These calculated values have been blurred a little, so none is exact.

Estimated E_m along [0 1 0] for interstitial N (N_i) diffusion in aluminum oxide (Al2O3) (C2/m, θ-phase, q=-1) (approximate r2SCAN): 0.9 eV.
Modelling Al on Ti's site next to Ga on Ti's site in rutile TiO2 (P42/mnm) (remark: sensitive to the host's soft mode) with approximate HSE06, one finds that the metastable (1-/2-) level's depth below the conduction band minimum is about 2.65 eV.
Note on the Be_B-H_i complex in BN (F-43m): E_bind for neutral defects (isolated defects minus complex) with approximate HSE06 is about 5.51 eV.
Evaluating the segregation energy from bulk Si for GaP on Si(001) with Sb incorporated on Si sites at the interface (0.84 x 10^14 cm^-2) with approximate r2SCAN gives 0.00 eV.
The predicted interfacial segregation energy relative to bulk GaAs for the Mg-on-Ga or Mg-on-In substitutional defect at the interface of In0.25Ga0.75As on (001) GaAs (0.78 x 10^14 cm^-2), using approximate r2SCAN, is -0.17 eV.
Note that the approximate r2SCAN solute-vacancy binding energy (positive when binding is favorable) for vacancy-assisted diffusion of substitutional Ti on Ta sites in Ta (Im-3m, bcc) is about 0.21 eV.
The work of interfacial separation obtained with approximate r²SCAN+rVV10 for Fm-3m Pb(111) on P63/mmc MoTe2(0001) (remark: this method failed a lab check: work of separation) is about 1.0 J m-2.
The entry for the C_O-Y_Zr complex in monoclinic ZrO2 records the approximate r2SCAN relative energy of the most stable configuration found at 4.4 Å separation (q = -3, closest pair set to zero) as about -0.4 eV.
For reference, the approximate r2SCAN Q (diffusion) for vanadium migration by the vacancy mechanism in Mo (Im-3m, bcc, on Mo's site, paired with a vacancy of Mo) is 4.46 eV.
For interstitial Al (Al_i) diffusion in gallium phosphide (GaP) (F-43m, zinc-blende, q=+1), approximate r2SCAN gives the energy barrier for three-dimensional migration as about 1.16 eV.
With approximate r2SCAN, the segregation energy from bulk Si for substitutional Te on Ge or Si sites at the Ge/Si(110) interface (0.8 x 10^14 cm^-2) is -0.10 eV.
For the conduction-band offset (film minus the substrate) of the Pnma Sb2Se3 (100)/Cmc2_1 SrBi2Ta2O9 (100) heterojunction, approximate r²SCAN+rVV10 with HSE06 band edges yields about -1.08 eV.
For the E_seg relative to the bulk for the As-for-Si substitution on the amorphous side of the Ti0.50(Si,Ge)0.50/Si0.5Ge0.5 junction (sample 7, site 8, local environment: 3 Ti, 1 Ge, 1 Si), the approximate HSE06 with spin–orbit coupling value is -1.33 eV.
Applied to Br migration by the interstitial mechanism in YF3 (Pnma, orthorhombic, charge +1), approximate r2SCAN gives the upper limit of the migration energy for three-dimensional diffusion as about 1.75 eV.
The approximate r2SCAN data give the ΔG_seg at grain boundaries for the Ta(Ba) alloy at 700 K as about -1.84 eV.
